README: all listed values are machine-learned estimates of what the stated method would give and should not be cited as calculations or measurements. Some random noise has been added.

Based on estimated r2SCAN, the best-site segregation energy (interface minus semiconductor interior) for interstitial vanadium at the interface between ZrSi2 (C49) and Ge(111) (remark: an idealized interface) is estimated at about -2.3 eV.
Based on estimated r2SCAN, the segregation energy (dopant energy at the best interface site minus that inside the semiconductor) for an interstitial Ti atom at the buried interface of ZrZn-covered Ge(110) (remark: an idealized interface) is estimated at -2.9 eV.
Result for N occupying one Si site sitting between the amorphous Zr0.6Tm0.4O1.54N0.17 film and the Si(001) surface (remark: an idealized interface; a learned potential made the glass), estimated r2SCAN level, interface segregation energy (referenced to the dopant inside the semiconductor, negative if the best interface site attracts it): -2.8 eV.
Modelling Hf5Ge3 on Si(110) with S on the Si sublattice at the interface (remark: an idealized interface) with estimated r2SCAN, one finds that the interface segregation energy (lowest-energy interface site minus semiconductor bulk site) is -3.2 eV.
Density functional theory with estimated r2SCAN puts the dopant segregation energy for W at an interstitial site at the plane of contact between Pb (fcc) and Si(111) (remark: an idealized interface) at -0.8 eV.
System: As at a site normally held by Si at the Si(111) face beneath a layer of Al (remark: an idealized interface); functional: estimated r2SCAN; segregation energy (dopant energy at the best interface site minus that inside the semiconductor): about -0.79 eV.
For Mn at an interstitial site sitting between the Zr2Si film and the SiGe(001) surface (remark: an idealized interface), the segregation energy (best interface site versus semiconductor bulk, negative values favour pile-up) at the estimated r2SCAN level of theory is -1.5 eV.
Going by estimated r2SCAN, the dopant segregation energy (positive if the dopant prefers the semiconductor interior to every interface site) for an interstitial Co atom at the boundary between Ge(001) and a film of Au2Ga (remark: an idealized interface) should be -1.75 eV.
The estimated r2SCAN result for the interface segregation energy (lowest-energy interface site minus semiconductor bulk site) of substitutional Mg on the Si site located at the Si(001)/WGe2 boundary (remark: an idealized interface) is -3.03 eV.
Next is Bi occupying one Si site at the boundary between Si(111) and a film of LaGe (remark: an idealized interface), where estimated r2SCAN puts the dopant segregation energy at about -1.6 eV.
At the estimated r2SCAN level, the best-site segregation energy for the TiAl2/Si(001) interface with an extra Nb atom between lattice sites (remark: an idealized interface) is -1.8 eV.
Estimated r2SCAN predicts the best-site segregation energy (interface minus semiconductor interior) for a single S interstitial at the interface of YIn3 on Si(110) (remark: an idealized interface) to be about -3.6 eV.
For a system consisting of a single Be atom replacing Si located at the SiGe(110)/ScNi5 (relaxed from COD 1523295) boundary (remark: an idealized interface), the estimated r2SCAN dopant segregation energy is -0.6 eV.
